Machine-learning estimates, not calculations

ML-estimated HSE06 predicts that the Zn-on-Si substitution in the first coordination shell of one B atom in place of a host Si atom in α-quartz SiO2 (remark: shallow levels aren't counted) has a 0/-1 thermodynamic level (from VBM) of 1.87 eV. ML-HSE06 predicts that the Cr interstitial and an interstitial Si atom side by side in silicon has a binding energy (positive if they attract) (Cr_i(+1) + Si_i(0) → Cr_i–Si_i(+1)) of 1.56 eV.